Estimates from a network trained on simulations for known or invented materials (not first-principles results).

We ran ML-HSE06 on Al31WO48 in R3 and found that its estimated band gap is 2.83 eV.

When P-31m CdAs2O6(10-11) on Fd-3m Ge(111) is calculated with ML-r2SCAN+rVV10 (remark: this method failed a lab check), the ideal work of separation is 1.50 J/m^2.